Task: estimate the ML-r2SCAN result for a neutral N vacancy in CdGd3N4 (Pm-3m) (N-rich).
Answer: formation energy E_f -0.3 eV

Q: What does ML-r²SCAN+rVV10 give for a neutral Te vacancy in Sc5SnTe5 (C2/m) (Te-rich)?
A: The formation energy E_f is 3.9 eV.

Q: What does ML-r2SCAN give for a neutral O vacancy in Sr2BiZnO5 (Cmc21) (O-rich)?
A: The formation energy E_f is 1.3 eV.

Q: What does ML-r2SCAN give for the neutral V(N) defect in Hf₂Zr₃N₄ (C2/m) (N-rich conditions)?
A: The formation energy E_f is 3.7 eV.